The (001) surface of CaAl2O4 (P2/c) was studied in ML-r²SCAN, where its surface energy equals 1.33 J/m2.
The (110) surface of AgSn2Sb3 (Cc) was studied in ML-r²SCAN, where its surface energy equals 0.44 J/m2.
Al4Cr4SiAu2(01-15) surface (R-3m) was studied in ML-r²SCAN, where its surface energy equals 1.39 J/m2.
Within ML-r²SCAN, IrCo4S8(100) surface (C2/m) is found to have a surface energy of 0.70 J/m2.
WMoCu3Ca3O12(110) surface (P-1) was studied in ML-r²SCAN+rVV10, where its surface energy equals 1.08 J/m2.
Within ML-r²SCAN, BiCaSr2O6(010) surface (P2_1/c) is found to have a surface energy of 0.80 J/m2.
Within ML-r²SCAN, Ga9Mg5LaSe9S11(10-1) surface (Cm) is found to have a surface energy of 0.49 J/m2.
Pt2ZrHf3(103) surface (P4mm) was studied in ML-r²SCAN, where its surface energy equals 1.89 J/m2.
Ca2K2Si2O7(10-10) surface (P6_3/mmc) was studied in ML-r²SCAN, where its surface energy equals 0.87 J/m2.
Within ML-r²SCAN+rVV10, the (110) surface of Zr7SnO16 (P1) is found to have a surface energy of 1.62 J/m2.
Within ML-PBEsol, Al9Ru2Sr(11-20) surface (P6/mmm) is found to have a surface energy of 1.40 J/m2.
AuAgSr6(10-12) surface (P-31c) was studied in ML-r²SCAN, where its surface energy equals 0.42 J/m2.
V3SiB4(0001) surface (P-6m2) was studied in ML-r²SCAN, where its surface energy equals 2.51 J/m2.
Within ML-r²SCAN+rVV10, the (114) surface of Mg4BeZnHg2S8 (I-4) is found to have a surface energy of 0.70 J/m2.
Within ML-r²SCAN, Sc5ZnS8(211) surface (F-43m) is found to have a surface energy of 0.73 J/m2.
The (100) surface of MgCu5As (P42/mcm) was studied in ML-r²SCAN, where its surface energy equals 1.11 J/m2.
Within ML-r²SCAN, TiSc2N2(10-14) surface (R-3m) is found to have a surface energy of 1.41 J/m2.
Rb2Li24Te13S13(11-23) surface (R3) was studied in ML-r²SCAN, where its surface energy equals 0.29 J/m2.
RuMgSc4(110) surface (P4/mmm) was studied in ML-r²SCAN, where its surface energy equals 1.24 J/m2.
Within ML-r²SCAN, the (710) surface of Zn3Fe4O7 (Cmc21) is found to have a surface energy of 0.97 J/m2.
Within ML-r²SCAN, AlV8C4(100) surface (C2/m) is found to have a surface energy of 2.67 J/m2.
Within ML-r²SCAN+rVV10, RuBa(0001) surface (R-3m) is found to have a surface energy of 0.28 J/m2.
Within ML-r²SCAN, Cu2AlTaCa2O7(100) surface (Imm2) is found to have a surface energy of 1.12 J/m2.
Within ML-r²SCAN, Hf5TiSi4(111) surface (P4/m) is found to have a surface energy of 2.22 J/m2.